Estimates for ideal, clean interfaces

| Crystal | Theory | Work of separation W_sep [J/m^2] |
|---|---|---|
| P63/mmc V2AlC(10-10) on Pm-3m MgPd(110) | ML-r2SCAN+rVV10 | 1.78 |
| trigonal SrZn2As2 (0001)/tetragonal AgInSe2 (101) | ML-r2SCAN+rVV10 | 0.58 |